Estimates, from a fitted model

Table. ML-estimated bandgap [electron-volts].
SnBiBWO7 | 3.05
BiOBr0.2I0.8 | 1.72
Cs2Y2Sb2S9 | 2.23
Ce3Ag0.81SnS6.92Se0.08 | 1.96
Cs2Ga2GeSe6 | 2.31
SrIn0.97Al0.03As | 0.64
AlLa3O6 | 5.62
BiLi3O4 | 2.90
GaSrO3 | 3.01
Hg3Cu6Sb4S12 | 1.26
ZrGe3C4 | 1.93
Rb3InI6 | 2.43
Bi2CuLiSe4 | 0.50
Dy3NO3 | 2.73
SnYRbS4 | 2.53
TiSe0.0768S1.8432 | 0.60